# ML estimates (not simulated directly)

According to ML-r2SCAN, AgNi4Pt4 (P1, No. 1) has an atomic volume of 13.7 Å³ per atom.
At the ML-r2SCAN level, Y2CoIrSi4 (Amm2) shows an electronic density of states N(EF) with SO coupling of 0.424 per eV per atom.